Output of a DFT surrogate for possibly hypothetical materials (not first-principles results):

ML-HSE06 hybrid DFT run on amorphous Ge12Sb16Ga17Se55 (remark: a learned potential made the glass) finished: estimated gap without tail states = 2.02 eV
ML-r2SCAN meta-GGA run on silicon magnesium scandium oxynitride glass (Si₀.₉₂Mg₀.₀₆Sc₀.₀₂O₁.₀₂₆N₀.₆₀₃) (remark: a learned potential made the glass) finished: estimated gap with tail states = 3.34 eV
ML-HSE06 hybrid DFT run on amorphous Si63Y23La8Mg6 oxide (remark: a learned potential made the glass) finished: estimated gap with tail states = 5.80 eV
ML-HSE06 hybrid DFT run on amorphous Al93Y7 oxide (remark: a learned potential made the glass) finished: estimated gap with tail states = 5.23 eV
ML-HSE06 hybrid DFT run on strontium silicon oxynitride glass (Sr₀.₆₁Si₀.₃₉O₁.₀₆₃N₀.₂₁₈) (remark: a learned potential made the glass) finished: estimated gap with tail states = 3.73 eV
ML-r2SCAN meta-GGA run on gallium yttrium oxynitride glass (Ga₀.₈₁Y₀.₁₉O₁.₀₃₆N₀.₃₀₉) (remark: a learned potential made the glass) finished: estimated gap with tail states = 2.70 eV
ML-HSE06 hybrid DFT run on lanthanum silicon magnesium oxynitride glass (La₀.₅₁Si₀.₃₆Mg₀.₁₃O₀.₈₀₇N₀.₅₃₈) (remark: a learned potential made the glass) finished: estimated gap with tail states = 3.68 eV
ML-HSE06 hybrid DFT run on amorphous As21Ge9Si7Se34S29 (remark: a learned potential made the glass) finished: estimated gap without tail states = 2.62 eV